Machine-learning estimates for known or invented materials.

| Crystal | Functional | Remark | Hole barrier from the first layer into the second [eV] |
|---|---|---|---|
| junction between BiScO3 and Ba0.5Sr0.5Sn0.25Ti0.75O3 on KTaO3(001) | an ML model of a dielectric-dependent hybrid+SOC | this method failed a lab check | 0.81 |
| AgTa0.25Nb0.75O3/Sr0.5Pb0.5ZrO3 on PrScO3(001) | an ML model of a dielectric-dependent hybrid+SOC | this method failed a lab check | -0.22 |
| junction between Ca0.5Ba0.5ZrO3 and SrSn0.5Zr0.5O3 on Y0.5Bi0.5Sc0.25Lu0.75O3(001) | an ML model of a dielectric-dependent hybrid+SOC | this method failed a lab check | 0.17 |
| junction between β-Ga2O3 and β-AlGaO3 on β-Al1.25In0.5Ga0.25O3(−201) | an ML model of a dielectric-dependent hybrid+SOC | this method failed a lab check | 0.16 |
| junction between YScO3 and CaGe0.25Ti0.75O3 on BaTiO3(001) | an ML model of a dielectric-dependent hybrid+SOC | this method failed a lab check | -0.02 |
| junction between SrGe0.5Hf0.5O3 and LaAlO3 on GdScO3(001) | an ML model of a dielectric-dependent hybrid+SOC | this method failed a lab check | -0.49 |
| junction between BaSn0.75Hf0.25O3 and BaSnO3 on YAlO3(001) | an ML model of a dielectric-dependent hybrid+SOC | this method failed a lab check | 0.11 |
| junction between Na0.5K0.5NbO3 and KSb0.5Ta0.5O3 on LaScO3(001) | an ML model of a dielectric-dependent hybrid+SOC | this method failed a lab check | 0.53 |
| junction between SrTi0.75Hf0.25O3 and PbHfO3 on Ba0.5Sr0.5TiO3(001) | an ML model of a dielectric-dependent hybrid+SOC | this method failed a lab check | -0.76 |
| junction between SrSnO3 and Ca0.5Pb0.5Hf0.5Ge0.5O3 on NaTa0.25Sb0.75O3(001) | an ML model of a dielectric-dependent hybrid+SOC | this method failed a lab check | -1.86 |
| junction between LaGaO3 and Sr0.5Ca0.5Sn0.25Ti0.75O3 on K0.5Ag0.5TaO3(001) | an ML model of a dielectric-dependent hybrid+SOC | this method failed a lab check | 0.06 |
| junction between β-In0.25Al0.75GaO3 and β-Ga0.75Al1.25O3 on β-Al0.75Ga1.25O3(010) | an ML model of a dielectric-dependent hybrid+SOC | this method failed a lab check | 0.11 |
| junction between β-Al1.5In0.25Ga0.25O3 and β-Ga0.75Al1.25O3 on β-Al1.5Ga0.5O3(−201) | an ML model of a dielectric-dependent hybrid+SOC | this method failed a lab check | 0.21 |
| junction between LaInO3 and Pb0.5Ba0.5SnO3 on SrTiO3(001) | an ML model of a dielectric-dependent hybrid+SOC | this method failed a lab check | 0.14 |
| junction between LaSc0.25Al0.75O3 and SrZrO3 on KTaO3(001) | an ML model of a dielectric-dependent hybrid+SOC | this method failed a lab check | 0.51 |
| junction between β-Ga1.25Al0.75O3 and β-AlGaO3 on β-Al0.25In0.5Ga1.25O3(010) | an ML model of a dielectric-dependent hybrid+SOC | this method failed a lab check | 0.04 |
| junction between BaSnO3 and Pb0.5Ba0.5SnO3 on PbHf0.25Ti0.75O3(001) | an ML model of a dielectric-dependent hybrid+SOC | this method failed a lab check | -0.70 |
| β-Al0.75In0.25GaO3/β-Al1.5In0.25Ga0.25O3 on β-Al0.75Ga1.25O3(−201) | an ML model of a dielectric-dependent hybrid+SOC | this method failed a lab check | 0.24 |
| junction between Ba0.5Pb0.5Hf0.75Ge0.25O3 and YInO3 on SrTiO3(001) | an ML model of a dielectric-dependent hybrid+SOC | this method failed a lab check | 0.33 |
| β-AlGaO3/β-AlIn0.5Ga0.5O3 on β-Al1.5Ga0.5O3(010) | an ML model of a dielectric-dependent hybrid+SOC | this method failed a lab check | -0.06 |
| junction between NaTaO3 and YScO3 on SrSn0.75Ti0.25O3(001) | an ML model of a dielectric-dependent hybrid+SOC | this method failed a lab check | -0.10 |
| junction between YAlO3 and LaAlO3 on BiAlO3(001) | an ML model of a dielectric-dependent hybrid+SOC | this method failed a lab check | -0.23 |
| junction between CaZrO3 and Pb0.5Ba0.5SnO3 on PbSnO3(001) | an ML model of a dielectric-dependent hybrid+SOC | this method failed a lab check | -0.43 |
| junction between Bi0.5La0.5ScO3 and CaSnO3 on NdGaO3(001) | an ML model of a dielectric-dependent hybrid+SOC | this method failed a lab check | 1.81 |
| junction between NaSbO3 and Bi0.5Y0.5GaO3 on CaZr0.75Ti0.25O3(001) | an ML model of a dielectric-dependent hybrid+SOC | this method failed a lab check | -1.57 |
| β-In0.25Ga1.75O3/β-Al1.25In0.25Ga0.5O3 on β-Al0.75Ga1.25O3(010) | an ML model of a dielectric-dependent hybrid+SOC | this method failed a lab check | 0.13 |
| junction between Pb0.5Ca0.5HfO3 and AgNb0.5Ta0.5O3 on PbSnO3(001) | an ML model of a dielectric-dependent hybrid+SOC | this method failed a lab check | 0.28 |
| junction between BiGaO3 and Ba0.5Pb0.5Hf0.25Ti0.75O3 on SrZrO3(001) | an ML model of a dielectric-dependent hybrid+SOC | this method failed a lab check | 0.27 |
| SrSn0.25Ti0.75O3/LaScO3 on BiAl0.25Sc0.75O3(001) | an ML model of a dielectric-dependent hybrid+SOC | this method failed a lab check | -0.01 |
| junction between β-Ga0.75Al1.25O3 and β-In0.5Al1.5O3 on β-Al0.75Ga1.25O3(010) | an ML model of a dielectric-dependent hybrid+SOC | this method failed a lab check | 0.16 |
| junction between PbSn0.75Zr0.25O3 and SrSn0.75Zr0.25O3 on SrZrO3(001) | an ML model of a dielectric-dependent hybrid+SOC | this method failed a lab check | 1.08 |
| β-Al1.25Ga0.75O3/β-Al0.5In0.5GaO3 on β-Al0.75Ga1.25O3(−201) | an ML model of a dielectric-dependent hybrid+SOC | this method failed a lab check | -0.76 |